Estimates for ideal, clean interfaces

| Compound | Method | Remark | Interfacial work of separation [J/m2] |
|---|---|---|---|
| Fm-3m Co2FeAl(100) on R3m ZrCl2(0001) | ML-predicted r2SCAN+rVV10 | this method failed a lab check: work of separation | 0.68 |
| PtIn2 (110) deposited on Al (100) | ML-predicted r2SCAN+rVV10 | - | 1.94 |
| CoGa (111) deposited on InP (111)B | ML-predicted r2SCAN+rVV10 | this method failed a lab check: work of separation | 3.11 |
| Co2FeSi (111) deposited on RuB2 (100) | ML-predicted r2SCAN+rVV10 | - | 4.51 |
| P42/mnm IrO2(100) on I-42d AgGaSe2(101) | ML-predicted r2SCAN+rVV10 | this method failed a lab check: work of separation | 1.39 |
| Fe(110) on Na2O(110) (antifluorite structure) | ML-predicted r2SCAN+rVV10 | this method failed a lab check: a work of adhesion's change between two substrates | 1.43 |
| Pd (111) deposited on ZrAl3 (001) | ML-predicted r2SCAN+rVV10 | - | 4.86 |
| TaAs2 (20-1) deposited on NbRu (101) | ML-predicted r2SCAN+rVV10 | - | 3.34 |
| RuAl (100) deposited on MgAl2O4 (100) | ML-predicted r2SCAN+rVV10 | this method failed a lab check: work of separation | 2.38 |
| Fm-3m HoTe(100) on P63/mmc Hf(10-11) | ML-predicted r2SCAN+rVV10 | - | 1.99 |
| Pm-3m MgPd(100) on Pmmn TaNi3(100) | ML-predicted r2SCAN+rVV10 | - | 3.67 |
| SmRh (100) deposited on BaAgSb (10-10) | ML-predicted r2SCAN+rVV10 | this method failed a lab check: work of separation | 1.69 |
| Sc2Si2O7 (010) deposited on Na4OI2 (001) | ML-predicted r2SCAN+rVV10 | - | 0.45 |
| YbIn (111) deposited on YbHg (111) | ML-predicted r2SCAN+rVV10 | - | 2.27 |
| hexagonal La (0001) deposited on hexagonal NbN (10-12) | ML-predicted r2SCAN+rVV10 | - | 3.34 |
| Nb2GaC (0001) deposited on YPt2 (111) | ML-predicted r2SCAN+rVV10 | - | 4.92 |
| Pb (001) bonded to MgO (110) | ML-predicted r2SCAN+rVV10 | this method failed a lab check: a work of adhesion's change between two substrates | 0.79 |
| Ta6S (001) deposited on BeF2 (10-10) | ML-predicted r2SCAN+rVV10 | this method failed a lab check: work of separation | 0.93 |
| TiSi2 (010) (Fddd) deposited on ZnTe (110) | ML-predicted r2SCAN+rVV10 | this method failed a lab check: work of separation | 1.03 |
| SrZnF4 (112) deposited on GdNbO4 (010) | ML-predicted r2SCAN+rVV10 | - | 1.46 |
| Hf (0001) bonded to HfSi (210) | ML-predicted r2SCAN+rVV10 | this method has passed no lab check, and failed one on pairs that react | 3.9 |
| YSi (001) deposited on NbAs (101) | ML-predicted r2SCAN+rVV10 | - | 2.06 |
| Cu(111) on MgF2(101) (rutile structure) | ML-predicted r2SCAN+rVV10 | this method failed a lab check: a work of adhesion's change between two substrates | 0.48 |
| Pd7Se4 (010) deposited on CaCN2 (01-12) | ML-predicted r2SCAN+rVV10 | this method failed a lab check: work of separation | 0.89 |
| Ge (110) deposited on TiNiSn (100) | ML-predicted r2SCAN+rVV10 | - | 2.31 |
| BaPd (010) deposited on InAs (110) | ML-predicted r2SCAN+rVV10 | this method failed a lab check: work of separation | 1.09 |
| P21/c TaON(100) on Fm-3m LiI(111) | ML-predicted r2SCAN+rVV10 | - | 0.54 |
| P6222 NbGe2(0001) on P63/mmc Sr(0001) | ML-predicted r2SCAN+rVV10 | - | 1.88 |
| Fe (110) bonded to LiF (110) | ML-predicted r2SCAN+rVV10 | this method failed a lab check: a work of adhesion's change between two substrates | 0.93 |
| Ca (001) bonded to KMgF3 (110) | ML-predicted r2SCAN+rVV10 | this method failed a lab check: a work of adhesion's change between two substrates | 0.62 |
| F-43m TiPtGe(110) on F-43m TmNiSb(110) | ML-predicted r2SCAN+rVV10 | - | 3.48 |
| Pnma TiB(101) on Fm-3m TaC(100) | ML-predicted r2SCAN+rVV10 | - | 3.44 |